| formula | space group | theory | plasma frequency [eV] |
|---|---|---|---|
| Co2Pd2Fe intermetallic | Immm | ML-r²SCAN | 6.2 |
| AcSc2Pd intermetallic | Immm | ML-r²SCAN | 3.1 |
| titanium vanadium carbide (Ti3VC4) | Cmmm | ML-r²SCAN | 4.6 |
| YZn4Sn | F-43m | ML-r²SCAN | 6.1 |
| Au4ScBi | F-43m | ML-r²SCAN | 2.0 |
| La4CoIn3 | P4/mmm | ML-r²SCAN | 3.1 |
| LaScBiO2 | I4/mmm | ML-r²SCAN | 4.7 |
| Ca3Mn2BeAg6Hg3 | Pnma | ML-r²SCAN | 3.3 |
| Ni4Sb3N | Fdd2 | ML-r²SCAN | 3.3 |
| Co2Pb intermetallic | P21/c | ML-r²SCAN | 3.5 |
| Mg9AgGa2 intermetallic | P4/mmm | ML-r²SCAN | 6.6 |
| YCrGe4 | Pbam | ML-r²SCAN | 2.4 |